Estimates from a network trained on simulations for known or invented materials

When Li2NiGeO4 (C2/c) is calculated with ML-r²SCAN+U, the bulk modulus K is 139 GPa. We ran ML-r²SCAN+rVV10 on bilayer Ca3Cu2O4Br2 (remark: this method failed a lab check) and found that its W_sep is 0.30 J m-2. When a film of ZnSnO3 (11-20) (R3c) on Sb2S3 (100) (Pnma) is calculated with ML-r²SCAN+rVV10 (remark: this method failed a lab check), the ideal work of separation is 0.7 J m-2. When La5Y8HfSn6O5 (P4mm) is calculated with ML-r2SCAN, the enthalpy of formation is -1.8 eV per atom. We ran ML-r2SCAN on Li3FeI6 (C2/m) and found that its bulk modulus K is 14 GPa. When Sr2WMoO6 (R-3) is calculated with ML-r²SCAN+U, the effective mass (holes) is 1.8 mₑ. We ran an ML model of a dielectric-dependent hybrid + spin-orbit coupling on a Sr0.5Pb0.5Zr0.75Ti0.25O3/LaLuO3 heterostructure, pseudomorphic on PrScO3(001) (remark: this method failed a lab check) and found that its CBM of the second layer relative to the first layer is 2.8 eV. When a Ti3Al (10-10) (P6_3/mmc) contact on PbS (111) (Fm-3m) is calculated with ML-r²SCAN+rVV10 with HSE06 band edges (remark: this method failed a lab check), the φBn is -0.3 eV. We ran ML-r2SCAN on Ca8Ni (Fm-3m) and found that its bulk modulus K is 19 GPa. We ran ML-r2SCAN on AuLa5C4 (R-3m) and found that its plasma frequency ωp is 1.7 eV. We ran ML-r2SCAN on crystalline Ti3HfC4/amorphous HfO2, with 7 interfacial O atoms per nm² (remark: a learned potential made the glass) and found that its unrelaxed W_sep is 3.2 J m-2. We ran ML-r2SCAN on CsNaMoO4 (F-43m) and found that its high-frequency dielectric constant ε∞ (r2SCAN) is 2.4. We ran ML-r²SCAN+rVV10 on MgZnGeSe4 (I-4) and found that its estimated Eg is 2.1 eV. When RbTaSeO (P63mc) is calculated with ML-r²SCAN+rVV10, the shear modulus of elasticity is 52 GPa. We ran ML-r²SCAN+rVV10 on the (001) surface of BaLaLiSe3 (Pnma) (from the bulk band edges) and found that its ionization potential is 4.0 eV. When the (010) face of YCrSe3 (Pnma) (from the bulk band edges) is calculated with ML-r2SCAN, the ionization potential is 5.2 eV. When the V(O) defect in C7H17NaO10 (P2_1) is calculated with ML-r²SCAN with HSE06 band edges (remark: further charges may be stable), the (+/0) thermodynamic transition level above the valence band edge is 1.2 eV. When the N(i) defect in K2ZnIn2S5 (Cm) is calculated with an ML model of the study of a defect (r²SCAN, against HSE06's band edges) (remark: further charges may be stable), the formation energy of the defect with the Fermi level at mid-gap, under growth conditions that favour it is 3.4 eV. We ran ML-r2SCAN on the (110) surface of Be26GeS27 (F-43m) and found that its ionization potential is 5.6 eV. When the (100) surface of Zr2SeS3 (Pmn21) is calculated with ML-r²SCAN+rVV10, the ionization potential is 6.4 eV. We ran ML-r2SCAN on MgNi4Sc8 (I4/mmm) and found that its plasma frequency ωp is 2.2 eV. When (TeO2)0.39(SiO2)0.352(Ta2O5)0.164(Nb2O5)0.094 glass is calculated with ML-r2SCAN (remark: a learned potential made the glass), the total dielectric constant (electronic + ionic) is 14. We ran ML-HSE06 + spin-orbit coupling on In0.25Al0.625Ga0.125Sb/In0.25Ga0.75P0.125Sb0.875 on InAs(001) (remark: this method failed a lab check) and found that its VBM of the first layer relative to the second layer is -0.1 eV. When an AlAsSb (Sb content 37.5%)/In0.8125Al0.1875As0.125P0.5625Sb0.3125 heterostructure, pseudomorphic on InP(001) is calculated with ML-HSE06 + spin-orbit coupling (remark: this method failed a lab check), the VBM of the first layer relative to the second layer is -0.3 eV. We ran an ML model of a dielectric-dependent hybrid + spin-orbit coupling on KTa0.25Nb0.75O3/K0.5Ag0.5NbO3 on CaSnO3(001) (remark: this method failed a lab check) and found that its VBM of the first layer relative to the second layer is -0.4 eV. When Rb2TlSbBr6 (Fm-3m) is calculated with ML-r²SCAN+rVV10 (remark: without LO-TO splitting), the highest Γ-point phonon frequency is 179 cm⁻¹. We ran ML-r2SCAN on the Sr impurity in Ag at T = 550 K and found that its Gibbs energy of GB segregation is -0.9 eV. When Hf3Si2 on AlGaN2(10-10) is calculated with ML-r2SCAN, the interfacial energy is 0.5 J m-2. We ran ML-r²SCAN+rVV10 on bilayer TcTe3Br (remark: this method failed a lab check) and found that its W_sep is 0.29 J m-2. We ran ML-r2SCAN on Mg16Pd8OsO4(PO4)7 (P1) and found that its bulk modulus K is 115 GPa. We ran ML-r²SCAN+U on La2CoRuO8 (P-1) and found that its effective mass (holes) is 4 mₑ. When (TeO2)0.588(BaO)0.381(Al2O3)0.031 glass is calculated with ML-r²SCAN+rVV10 (remark: a learned potential made the glass), the energy of formation is -2.0 eV per atom.